Predictions of a model fitted to DFT (not simulated directly).

ML-DFT-r2SCAN run on Hg2OS (space group P3) finished: orientation-averaged linear expansion coefficient α(300 K) = 15 ×10⁻⁶ K⁻¹
ML-r2SCAN+rVV10 run on amorphous In43Te57 (remark: a learned potential made the glass) finished: modulus of elasticity = 29 GPa
ML-r2SCAN+U and HSE06 run on Mg2InVO5 (space group Ima2) finished: ε_inf = 3.9
ML-r2SCAN with HSE06 band edges run on Cu2InAlS4 (space group I-42m), H_i defect, under the most favorable growth conditions for the defect (remark: further charges may be stable) finished: formation energy ΔEf with the Fermi level at the center of the bandgap = 1.7 eV
ML-DFT-r2SCAN run on AgZnInS3 (space group I-42d) finished: predicted band gap = 1.1 eV
ML-DFT-r2SCAN run on ITZO glass (Sn:Zn:In = 65:26:9) (remark: a learned potential made the glass) finished: static k value = 15
ML-r2SCAN+U and HSE06 run on CuF2·2H2O (space group C2/m) finished: low-frequency dielectric constant = 5.4
an ML model of a dielectric-dependent hybrid+SOC run on interface of Ba0.5Sr0.5Sn0.25Ti0.75O3 with KNbO3, strained to KNbO3 (001) (remark: this method failed a lab check) finished: conduction band offset of KNbO3 with respect to Ba0.5Sr0.5Sn0.25Ti0.75O3 = -0.6 eV
ML-r2SCAN+rVV10 run on film of hexagonal BN(0001) on SiB3(110) (remark: this method failed a lab check) finished: interface separation energy = 0.4 J m⁻²
ML-r2SCAN+rVV10 with HSE06 band edges run on Pt(111) on a CaO(100) substrate, lattice match 2 (remark: this method failed a lab check) finished: electron injection barrier = 3.1 eV
ML-DFT-r2SCAN run on LiMg2InS4 (space group P4/mmm) finished: formation energy = -1.3 eV atom⁻¹
ML-DFT-r2SCAN run on (110)-oriented Pt5Ge4 surface (space group I4/m) finished: work function = 4.7 eV